| compound | space group | case | functional | remark | result |
|---|---|---|---|---|---|
| SnZn₄GeIN₅ | Pm | - | ML-r2SCANh | without LO-TO splitting | highest phonon wavenumber at q = 0 (without LO–TO splitting) 757 1/cm |
| periclase (MgO) | - | substitutional thulium on the magnesium site | ML-r2SCAN with HSE06 band edges | further charges may be stable; 4f levels left out | (1+/0) level relative to the valence band maximum 6.53 eV |
| CuSn | Pm-3m | (110) surface | ML-DFT-r2SCAN | - | workfunction 4.40 eV |
| Nb₂ReKNa₂O₆(0001) surface | P6₃/mmc | - | ML-DFT-r2SCAN | - | E_vac − E_VBM 2.03 eV |
| amorphous Al34Si30Cu21Ti15 oxide | - | - | ML-DFT-r2SCAN | a learned potential made the glass | static dielectric constant 8.5 |
| SnCdV₂Li₆Na₂Se₁₂ | I-42m | - | ML-r2SCAN+rVV10 | - | effective mass of electrons 3.2 m0 |
| amorphous Se₀.₇₅Si₀.₁₇Sb₀.₀₈ | - | - | an ML model of a learned potential | - | ρ 3.83 g cm⁻³ |
| CdLi₂SiSe₄ | Pmn2₁ | single Li ↔ Cd site swap, charge: 0 | ML-DFT-r2SCAN | - | formation energy of a close antisite pair 0.43 eV |